Estimated by a model fitted to DFT

According to ML-r2SCAN+rVV10, Pm-3m YbIn(100) covered by R-3c Zr3O(10-11) has a work of separation of 2.6 J/m². At the ML-r2SCAN+rVV10 level, Pm-3m ZrRu(111) covered by Fm-3m ErAs(100) shows a work of separation of 2.7 J/m². According to ML-r2SCAN+rVV10, Pm-3m PbTiO3(110) covered by P-4m2 Si3Ge(112) [diamond structure (110)] has a work of separation of 2.2 J/m². At the ML-r2SCAN+rVV10 level, Fd-3m LaPt2(111) covered by Im-3m Nb(111) shows a work of separation of 3 J/m².